Properties predicted by machine learning for real and hypothetical materials

Calculations on Li3Lu(BO3)2 (P21/c) with ML-r2SCAN shifted to the HSE06 gap yield an Abbe number (ν$_d$) of 68.

With ML-r2SCAN+U+rVV10 shifted to the HSE06 gap, we obtain for Br$_4$NaTlZn (I$\bar{4}$) an Abbe number (ν$_d$) of 22.

With ML-r2SCAN+U+rVV10 shifted to the HSE06 gap, we obtain for Br$_6$FrVY (P312) an Abbe number (ν$_d$) of 31.

With ML-r2SCAN shifted to the HSE06 gap, we obtain for Hg$_6$Ni$_4$O$_5$S$_2$Se$_3$ (C2) an Abbe number (ν$_d$) of 7.

Calculations on F$_6$HgNa$_2$Pd (P1) with ML-r2SCAN shifted to the HSE06 gap yield an Abbe number (ν$_d$) of 30.

Calculations on Li2BiAcF8 (Pmmm) with ML-r2SCAN shifted to the HSE06 gap yield an Abbe number (ν$_d$) of 55.

Calculations on Be$_3$F$_2$O$_2$ (Pnma) with ML-r2SCAN+rVV10 shifted to the HSE06 gap yield an Abbe number (ν$_d$) of 112.

With ML-r2SCAN+rVV10 shifted to the HSE06 gap, we obtain for B$_2$O$_2$S (Cm) an Abbe number (ν$_d$) of 32.